MgBa2As2 in #164 was studied in ML-r²SCANh, where its static relative permittivity equals 19.